Surrogate-model predictions

## P63/mmc Ti2AlC(0001) on Pm-3m Ti3InN(111)
ML-predicted r2SCAN+rVV10 results
interfacial work of separation: 4.92 J/m^2